Surrogate-model predictions

monoclinic zirconia (P21/c), migration of the Au interstitial, +1 charge state
functional: ML-r2SCAN
migration barrier: 2.33 eV

4H-silicon carbide (P63mc), vacancy-mediated Ti diffusion on the C sublattice, -1 charge state
functional: ML-predicted r2SCAN
migration barrier: 4.55 eV